| Crystal | Symmetry | Case | Functional | Remark | Result |
|---|---|---|---|---|---|
| orthorhombic GaZn3NaS5 | P212121, no. 19 | Va_Zn center, at the chemical potential limit most favorable to the defect | ML-r²SCAN with HSE06 band edges | further charges may be stable | formation energy with Fermi level in mid gap 0.9 eV |
| monoclinic C3H8NNaO6S | P21/c, no. 14 | N_H center, at the chemical potential limit most favorable to the defect | ML-r²SCAN with HSE06 band edges | further charges may be stable | formation energy with Fermi level in mid gap 1.2 eV |
| tetragonal Ca2Si7O16 | P-4b2, no. 117 | Va_Si center | an ML model of the study of a defect (r²SCAN, against HSE06's band edges) | further charges may be stable | defect's formation energy in mid-gap, under the growth that favours it 4.9 eV |
| rhombohedral Bi2Ag3K3 | R-3m, no. 166 | Va_Bi center, at the chemical potential limit most favorable to the defect | ML-r²SCAN with HSE06 band edges | further charges may be stable | formation energy with Fermi level in mid gap 1.5 eV |
| β-HfB2O5 | - | F_O center | an ML model of the study of a defect (r²SCAN, against HSE06's band edges) | further charges may be stable | defect's formation energy in mid-gap, under the growth that favours it -0.1 eV |
| triclinic AgP15 | P-1, no. 2 | H_i center, at the chemical potential limit most favorable to the defect | ML-r²SCAN+rVV10 with HSE06 band edges | further charges may be stable | formation energy with Fermi level in mid gap 1.1 eV |
| tetragonal LaOF | P4/nmm, no. 129 | La_i center, at the chemical potential limit most favorable to the defect | ML-r²SCAN with HSE06 band edges | further charges may be stable | formation energy with Fermi level in mid gap 2.1 eV |
| Zn2HfO4 | C2/m | interstitial H | an ML model of the study of a defect (r²SCAN, against HSE06's band edges, with one trapped carrier's self-interaction removed) | further charges may be stable | defect's formation energy in mid-gap, under the growth that favours it 0.3 eV |